Estimates for ideal, clean interfaces

compound  theory  remark  work of separation [J m-2]
Ca(111) on NbC(110) (rock salt structure)  estimated r²SCAN+rVV10  this method has passed no lab check, and failed one on pairs that react  3.1
hexagonal AlTi$_4$N$_3$(0001) covered by orthorhombic ZrSi$_2$(010)  estimated r²SCAN+rVV10  -  5.4